Output of a DFT surrogate for real and hypothetical materials

[ML-r²SCAN] Be3Cu4Pd3 [Immm, #71], (123)-oriented surface: vacuum work function = 4.88 eV
[ML-GGA-PBEsol] MgZnGa [P63mc], (21-30) surface: vacuum work function = 4.00 eV
[ML-r²SCAN] Y2OsIr3 [R-3m, #166], (10-110)-oriented surface: vacuum work function = 3.88 eV
[ML-r²SCAN] Ba11Ca2MgIr [P42_12, #90], (100)-oriented surface: vacuum work function = 2.34 eV